Properties predicted by machine learning for known or invented materials:

P42/mnm SnO2(101) on I41/amd YVO4(100) was studied in ML-r2SCAN+rVV10 with HSE06 band edges, where its valence offset (film less substrate) equals 0.43 eV. the interface of KTaO₃ with K₀.₅Ag₀.₅SbO₃, coherently strained to (001)-oriented LaInO₃ was studied in an ML model of a dielectric-dependent hybrid+SOC (remark: this method failed a lab check), where its electron barrier from the first layer into the second equals -2.04 eV. Within ML-DFT (r2SCAN), Fe1 N4 Nb2 (Ibam) is found to have a mean linear thermal expansion at 300 K of 6.1 ppm/K. Pt₆Si₅(001) deposited on InAs(100) was studied in ML-r2SCAN+rVV10 (remark: this method failed a lab check), where its work of separation equals 2.02 J/m². Ba4(HF2)(SbF6)3F4 (P-1) was studied in ML-DFT (r2SCAN), where its electron effective mass equals 1.00 electron masses. Within ML-r2SCAN+rVV10, Ac6 F2 Mg3 N2 O2 S6 (I4/m) is found to have a formation energy of -2.73 eV per atom. Within an ML model of a dielectric-dependent hybrid+SOC, the interface of CaSnO₃ with SrZr₀.₅Sn₀.₅O₃, coherently strained to (001)-oriented KTa₀.₅Sb₀.₅O₃ (remark: this method failed a lab check) is found to have a hole barrier from the first layer into the second of -0.08 eV. Within ML-DFT (r2SCAN), amorphous germanium-selenium-sulfur (40 at.% Ge, 23 at.% Se and 37 at.% S) (remark: a learned potential made the glass) is found to have a static dielectric constant of 11.0. amorphous Zn-Hf-Mg-O (cation ratio Zn:Hf:Mg = 58:33:9) was studied in ML-r2SCAN+rVV10 (remark: a learned potential made the glass), where its density equals 7.00 g/cm³. C1 Mn6 Pt2 (P2₁/c) was studied in ML-DFT (r2SCAN), where its predicted band gap equals 0.00 eV. InSe(0001) (P6̄m2) grown on BaMg₂As₂(0001) was studied in ML-r2SCAN+rVV10 with HSE06 band edges, where its valence offset (film less substrate) equals -1.22 eV. Within ML-DFT (r2SCAN), a neutral Ti vacancy in Ti3CN2 (Immm) (Ti-rich) is found to have a formation energy of 4.30 eV.